Surrogate-model predictions

* NiAl(110) on La-ended La2SiO5(010) (X1 oxyorthosilicate structure): surrogate r2SCAN+rVV10 (remark: this method failed a lab check: a work of adhesion's change between two substrates) interface separation energy 1.5 J m-2
* YPt₂ (111)/TmIn₃ (100) stack: surrogate r2SCAN+rVV10 work of separation per unit area 3 J m-2
* Hf₂Si (211)/V₃Si (110) stack: surrogate r2SCAN+rVV10 work of separation per unit area 4.1 J m-2
* Sr(001) on BeO(10−10) (wurtzite structure): surrogate r2SCAN+rVV10 (remark: this method failed a lab check: a work of adhesion's change between two substrates) interface separation energy 0.6 J m-2
* Ti (0001) deposited on MgAl₂O₄ (001): surrogate r2SCAN+rVV10 (remark: this method failed a lab check: a work of adhesion's change between two substrates) interface separation energy 1.6 J m-2
* CoSi₂ (110)/CaPtO₃ (110) stack: surrogate r2SCAN+rVV10 (remark: this method failed a lab check: work of separation) work of separation per unit area 3.5 J m-2
* AlN (10-10)/Sr₃BiN (110) stack: surrogate r2SCAN+rVV10 work of separation per unit area 1.3 J m-2
* CoSi (100)/Cu₂GeTe₃ (010) stack: surrogate r2SCAN+rVV10 work of separation per unit area 1.3 J m-2
* P-6m2 TaN(10-10) on P63/mmc Mo2GaC(10-12): surrogate r2SCAN+rVV10 work of separation per unit area 2.6 J m-2
* Ir (110)/MgPd (111) stack: surrogate r2SCAN+rVV10 work of separation per unit area 4.2 J m-2
* P63/mmc Al5C3N(0001) on P6322 BaAl2O4(0001): surrogate r2SCAN+rVV10 work of separation per unit area 1.6 J m-2
* Ti₂O (0001)/NbGe₂ (0001) stack: surrogate r2SCAN+rVV10 work of separation per unit area 4.8 J m-2
* Ba₅Ta₄O₁₅ (0001)/FeAs₂ (010) stack: surrogate r2SCAN+rVV10 work of separation per unit area 0.4 J m-2
* AlTi₄N₃ (0001)/PtP₂ (100) stack: surrogate r2SCAN+rVV10 (remark: this method failed a lab check: work of separation) work of separation per unit area 4.5 J m-2
* CoAl (110) deposited on YAlO₃ (010): surrogate r2SCAN+rVV10 (remark: this method failed a lab check: a work of adhesion's change between two substrates) interface separation energy 2 J m-2
* Mo₂B (101)/HgCdTe₂ (100) [zincblende (110)] stack: surrogate r2SCAN+rVV10 (remark: this method failed a lab check: work of separation) work of separation per unit area 2 J m-2
* Os (0001)/PdCu₃ (100) stack: surrogate r2SCAN+rVV10 work of separation per unit area 4.2 J m-2
* P63/mmc Ti(0001) on F-43m SiC(111)B: surrogate r2SCAN+rVV10 (remark: this method failed a lab check: work of separation) work of separation per unit area 6.4 J m-2
* P6/mmm TiB2(10-11) on P63/mmc Hf2S(0001): surrogate r2SCAN+rVV10 work of separation per unit area 4.2 J m-2
* BaSnO₃ (100)/cubic CdSe (100) stack: surrogate r2SCAN+rVV10 work of separation per unit area 1.3 J m-2
* cubic C (110)/Ar (111) stack: surrogate r2SCAN+rVV10 work of separation per unit area 0.2 J m-2
* Pm-3m Pd3Sn(100) on Pm-3m SrMg(110): surrogate r2SCAN+rVV10 work of separation per unit area 2.8 J m-2
* NdGa₂ (0001)/FePd (101) stack: surrogate r2SCAN+rVV10 work of separation per unit area 3.1 J m-2
* C2/m Pt3Si(110) on P42/mnm SnO2(100): surrogate r2SCAN+rVV10 (remark: this method failed a lab check: work of separation) work of separation per unit area 1.8 J m-2